Predictions of a model fitted to DFT for possibly hypothetical materials (not calculations)

1. SrCaI4 (Cmcm), (110) surface: ML-r2SCAN meta-GGA valence band maximum below the vacuum level 6.81 eV
2. Zr4AuCPb (Cmcm, orthorhombic): ML-r2SCAN meta-GGA free-carrier plasma frequency 2.31 eV
3. GaAs0.8125Sb0.1875/Zn0.75Mg0.25S0.5625Se0.4375 heterojunction on a (001) InP substrate: ML-HSE06+SOC (remark: this method failed a lab check) conduction band lineup (Zn0.75Mg0.25S0.5625Se0.4375 measured from GaAs0.8125Sb0.1875) 0.45 eV
4. WMoSe4 (Cmc21, orthorhombic), (110) surface plane: ML-r2SCAN+rVV10 E_surf 0.93 J/m2
5. Fe3Sn contact on GaAs(100): ML-r2SCAN meta-GGA interfacial energy γ 1.80 J/m2
6. LiCdZn7GaSe2S8 (P21, monoclinic): ML-r2SCAN+rVV10 estimated band gap Eg 2.40 eV
7. In0.125Al0.875As0.0625P0.125Sb0.8125/Al0.3125Ga0.6875Sb heterojunction on a (001) GaSb substrate: ML-HSE06+SOC (remark: this method failed a lab check) conduction band lineup (Al0.3125Ga0.6875Sb measured from In0.125Al0.875As0.0625P0.125Sb0.8125) -0.08 eV
8. PuPt2Zr7 (I4/mmm): ML-r2SCAN meta-GGA bulk modulus 112 GPa
9. Ca2CoZnN (P4/mmm, tetragonal), (110) surface plane: ML-r2SCAN meta-GGA r²SCAN ΔE_ads(O) -2.02 eV
10. SrCrS2O2 (I41/a): ML-r2SCAN meta-GGA electron band mass 2.57 m_e
11. K4HgCdTe2 (R-3m): ML-r2SCAN+rVV10 (remark: without LO-TO splitting) top zone-centre optical mode 164 cm⁻¹
12. Rh4SnAu (Pmn21): ML-r2SCAN+rVV10 estimated band gap Eg 0.00 eV